{"compound": "V3Te4Se2", "space_group": "P3m1", "method": "ML-DFT (r2SCAN)", "average sound velocity [km/s]": 2.0}
{"compound": "orthorhombic MoGa2O5", "space_group": "Pnnm, orthorhombic", "method": "ML-DFT (r2SCAN)", "conduction-band Fröhlich electron–phonon coupling constant": 3.4}
{"compound": "tetragonal AlIrSr", "space_group": "P4/nmm, tetragonal", "method": "ML-DFT (r2SCAN)", "elastic tensor component C33 [GPa]": 52}
{"compound": "hexagonal Bi2OsZr6", "space_group": "P-62m, hexagonal", "method": "ML-DFT (r2SCAN)", "max. atomic moment [Bohr magnetons]": 0.15}
{"compound": "monoclinic MgAg2GeS4", "space_group": "Pc, monoclinic", "method": "ML-DFT (r2SCAN)", "magnitude of dh [pC/N]": 0.7}
{"compound": "orthorhombic Co3CaNaF9", "space_group": "Pnma, orthorhombic", "method": "ML-r2SCAN+U", "bandwidth of spin-wave excitations [meV]": 9}
{"compound": "BaPdAgGe2", "space_group": "P4/nmm", "method": "ML-DFT (r2SCAN)", "predicted SOC-corrected band gap [eV]": 0.0}
{"compound": "Sr7H12Cl2", "space_group": "P-6", "system": "at 300 K", "method": "ML-DFT (r2SCAN)", "median heat-carrier MFP [nm]": 32}